These calculated values have been blurred a little, so none is exact

Task: estimate the approximate HSE06 result for Mg on C's site next to P on C's site in C [Fd-3m].
Answer: pair binding energy at total charge +1 1.56 eV

Task: estimate the approximate HSE06 result for a Ga_Si substitution paired with a Si atom at an interstitial site in silicon (remark: Ga_Si–Si_i(+1) has rearranged away from the named sites).
Answer: charge-neutral pair binding energy 1.77 eV

Task: estimate the approximate HSE06 result for the P_Si-Y_Hf complex in hafnon, HfSiO4.
Answer: binding energy (positive if they attract) (between neutral defects) 7.07 eV

Q: What does approximate HSE06 give for substitutional Ti on the Ga site and Al occupying one Ga site side by side in monoclinic Ga2O3?
A: The binding energy associated with Al_Ga(0) + Ti_Ga(+1) → Al_Ga–Ti_Ga(+1) is 0.25 eV.

Q: What does approximate HSE06 give for Ca on Al's site next to Mg on Al's site in α-Al2O3 [R-3c] (remark: the host may rearrange around Ca_Al–Mg_Al(+2))?
A: The defect-pair binding energy for Ca_Al(+1) + Mg_Al(+1) → Ca_Al–Mg_Al(+2) is 0.54 eV.

Task: estimate the approximate HSE06 result for P on Si's site next to P on Si's site in sinoite (Si2N2O).
Answer: binding energy (attraction positive) for P_Si(-1) + P_Si(-1) → P_Si–P_Si(-2) 0.2 eV

Q: What does approximate HSE06 give for one C atom in place of a host N atom paired with substitutional C on the N site at nearest-neighbour distance in wurtzite AlN?
A: The fixed-charge binding energy for C_N(-1) + C_N(-1) → C_N–C_N(-2) is -0.48 eV.

Task: estimate the approximate HSE06 result for the As_N-Be_Ga pair in wurtzite GaN [P63mc] (remark: As_N–Be_Ga can rearrange into a lower defect).
Answer: binding energy of the complex formed via As_N(0) + Be_Ga(-1) → As_N–Be_Ga(-1) 0.3 eV

Q: What does approximate HSE06 give for Hf on Zr's site next to Ta on Zr's site in monoclinic ZrO2?
A: The binding energy, neutral complex from neutral partners is 0.07 eV.

Task: estimate the approximate HSE06 result for the F_O substitutional defect paired with a vacant O site at nearest-neighbour distance in wurtzite BeO [P63mc].
Answer: neutral complex dissociation energy 1.49 eV

Task: estimate the approximate HSE06 result for the nearest-neighbour configuration of Hf substituting for Y and a single Hf atom replacing Y in cubic Y2O3.
Answer: energy released by the reaction Hf_Y(+1) + Hf_Y(+1) → Hf_Y–Hf_Y(+2) 0.04 eV

Task: estimate the approximate HSE06 result for the nearest-neighbour pair of the Zn vacancy and the V_Zn defect in sphalerite ZnTe (remark: the host may rearrange around v_Zn–v_Zn(0); v_Zn–v_Zn can rearrange into a lower defect).
Answer: binding energy (positive if they attract) (between neutral defects) 1.45 eV

Task: estimate the approximate HSE06 result for the nearest-neighbour pair of the O interstitial and an extra H atom between lattice sites in SiGe, ordered as zinc blende (the real alloy is random).
Answer: binding energy (Fermi level at the valence band's top) 0.62 eV

Q: What does approximate HSE06 give for Si replacing a Ga atom beside Ga on the Zn site in InGaZnO4 [P2/m] (an ordered alloy)?
A: The pair binding energy for a Fermi level at mid-gap is -0.17 eV.

Q: What does approximate HSE06 give for Y at a site normally held by Hf as a nearest neighbour of a single S atom replacing O in monoclinic HfO2 [P21/c] (remark: the host may rearrange around S_O–Y_Hf(+5); S_O–Y_Hf(+5) may not be converged; the host may rearrange around S_O(+6); S_O(+6) may not be converged; a level of S_O–Y_Hf may be missing)?
A: The pair binding energy at total charge +5 is 1.7 eV.

Q: What does approximate HSE06 give for the O_S substitutional defect in the first coordination shell of a vacancy left by a missing W atom in 2H-WS2?
A: The charge-conserving binding energy for O_S(0) + v_W(0) → O_S–v_W(0) is 0.33 eV.

Task: estimate the approximate HSE06 result for Hf occupying one In site immediately neighbouring an interstitial O atom in bixbyite In2O3 [Ia-3].
Answer: neutral complex dissociation energy 0.32 eV

Q: What does approximate HSE06 give for S on C's site next to Si on C's site in 4H-SiC?
A: The equilibrium binding energy at mid-gap is -0.03 eV.

Q: What does approximate HSE06 give for Cl on S's site next to Ti on Mo's site in molybdenite (MoS2) [P63/mmc]?
A: The association energy for Cl_S(+1) + Ti_Mo(-1) → Cl_S–Ti_Mo(0) is 1.02 eV.

Task: estimate the approximate HSE06 result for an extra H atom between lattice sites as a nearest neighbour of Ga substituting for Hf in Hf0.5Zr0.5O2 in hafnia's polar orthorhombic form, with Hf and Zr in alternate (001) planes.
Answer: binding energy for Ga_Hf(-1) + H_i(+1) → Ga_Hf–H_i(0) 0.58 eV

Q: What does approximate HSE06 give for C on the O site paired with a Cu_i interstitial in α-quartz SiO2?
A: The binding energy (positive if they attract) (C_O(-1) + Cu_i(+1) → C_O–Cu_i(0)) is 2.97 eV.

Q: What does approximate HSE06 give for the F_O substitutional defect immediately neighbouring F occupying one O site in wurtzite ZnO [P63mc]?
A: The complex binding energy, F_O(+1) + F_O(+1) → F_O–F_O(+2) is -0.59 eV.

Task: estimate the approximate HSE06 result for P occupying one Ge site directly beside Al on the Ge sublattice in quartz-type GeO2.
Answer: binding energy (positive if they attract) (between neutral defects) 4.32 eV

Task: estimate the approximate HSE06 result for interstitial H in the first coordination shell of Mg occupying one Si site in β-Si3N4 [P63/m].
Answer: stabilization energy of the pair in Mg_Si(-2) + H_i(+1) → Mg_Si–H_i(-1) 1.65 eV